Neural-network predictions for known or invented materials (not calculations):

| Crystal | Space group | System | Theory | Remark | ε(+/0) − Ev [eV] |
|---|---|---|---|---|---|
| ScGaO₃ | P1 | native O interstitial (Oᵢ) | ML-r²SCAN with HSE06 band edges | further charges may be stable | 1.11 |
| TlBiP₂S₇ | P1 | O atom occupying a P lattice site (OP) | ML-r²SCAN with HSE06 band edges | further charges may be stable | 1.23 |
| Hg2Ge2AsP3 | C2 | Y on Hg's site | ML-r²SCAN with HSE06 band edges | further charges may be stable | 0.46 |
| BaAsSe₃ | P2₁/c | P atom occupying a Se lattice site (PSe) | ML-HSE06 hybrid DFT | further charges may be stable | 0.85 |
| strontium thiocyanate | C2/c | native N interstitial (Nᵢ) | ML-r²SCAN with HSE06 band edges | further charges may be stable | 1.32 |
| indium trifluoride | Pnma | missing F atom (VF) | ML-DD-RSH-CAM | further charges may be stable | 7.86 |
| InAl2Sb3 | Cc | Sn on In's site | ML-r²SCAN+rVV10 with HSE06 band edges | further charges may be stable | 1.29 |
| lithium metaniobate | R3c | Rh atom occupying a Li lattice site (RhLi) | ML-DD-RSH-CAM | further charges may be stable | 5.29 |
| Mg₂InSbN₄ | Pmn2₁ | Co atom occupying a Sb lattice site (CoSb) | ML-r²SCAN with HSE06 band edges | further charges may be stable | 0.89 |
| YPS | P2₁/m | F atom occupying an O lattice site (FO) | ML-HSE06 hybrid DFT | further charges may be stable | 5.48 |
| Ti₂Pd₂SnSi | Pm | missing Ti atom (VTi) | ML-HSE06 hybrid DFT | further charges may be stable | 0.25 |
| Mg₂SnGeP₄ | I4̄ | vanadium atom occupying a Sn lattice site | ML-r²SCAN with HSE06 band edges | further charges may be stable | 0.34 |